Estimated by a model fitted to DFT

HfZrO4 (Pc), nitrogen at an oxygen site beside a Mg_Zr substitution, an ordered alloy | ML-predicted HSE06 | stabilization energy of the pair in Mg_Zr(-2) + N_O(+1) → Mg_Zr–N_O(-1) 0.72 eV
diamond-cubic Ge (Fd-3m), Ba replacing a Ge atom paired with a C interstitial | estimated HSE06 | neutral-state association energy 1.39 eV
CaF2 (Fm-3m), interstitial zirconium diffusion, fluorite-type, charge +2 | surrogate r2SCAN | hopping barrier for long-range diffusion 2.02 eV
cuprite Cu2O, Ag on Cu's site next to As on Cu's site | surrogate HSE06 | neutral binding energy 0.19 eV
c-In2O3, substitutional S on the O site directly beside Ca substituting for In | ML-estimated HSE06 (remark: shallow levels aren't counted) | location of ε(+1/-1) above the valence band edge 2.1 eV
4H-SiC, Mg at a site normally held by C with substitutional F on the Si site as its nearest neighbour | ML-predicted HSE06 (remark: shallow levels aren't counted) | transition level above valence band (+2/+1) 0.44 eV
2H-MoS2 (P63/mmc), F on the S site paired with interstitial Cu | ML-HSE06 (remark: shallow levels aren't counted) | 0/-1 charge-state transition energy above the VBM 1.35 eV
HfO2 (Pca21), nearest-neighbor pair of niobium substituting for hafnium and silver on the hafnium site | ML-estimated HSE06 | binding energy (positive if they attract) (Ag_Hf(-3) + Nb_Hf(-3) → Ag_Hf–Nb_Hf(-6)) -0.91 eV
alpha-Al2O3 (R-3c), complex of boron replacing an aluminum atom and hafnium in place of one aluminum atom | surrogate HSE06 (remark: shallow levels aren't counted) | thermodynamic charge transition level (+1/-1) from the valence band 6.28 eV
C54 TiSi2, I_Ti with a neighbouring V_Ti | ML-estimated r2SCAN | long-range migration barrier 4.29 eV
hexagonal La2O3, nearest-neighbor pair of Ga replacing an O atom and C on the La site | ML-HSE06 (remark: shallow levels aren't counted) | thermodynamic charge transition level (+6/+4) from the valence band 1.79 eV
Si-I, K at an interstitial site with one N atom in place of a host Si atom as its nearest neighbour | ML-predicted HSE06 | pair binding energy at total charge 0 1.21 eV
bulk 2H-WS2, nearest-neighbour pair of the As_W substitutional defect and Ta at a site normally held by W | estimated HSE06 | reaction energy gain for As_W(-1) + Ta_W(-1) → As_W–Ta_W(-2) -0.51 eV
alpha-quartz SiO2, complex of a nitrogen atom occupying an oxygen site and phosphorus in place of one oxygen atom | estimated HSE06 | binding energy (positive if they attract) (N_O(-1) + P_O(-1) → N_O–P_O(-2)) -0.53 eV
β-Ga2O3, C atom occupying an O site paired with Ta substituting for Ga | ML-estimated HSE06 | pair binding energy (C_O(-1) + Ta_Ga(+1) → C_O–Ta_Ga(0)) 1.79 eV
rutile SnO2 (P42/mnm), Si atom occupying an O site next to a H atom at an interstitial site | ML-HSE06 | binding energy for Si_O(0) + H_i(+1) → Si_O–H_i(+1) 0.7 eV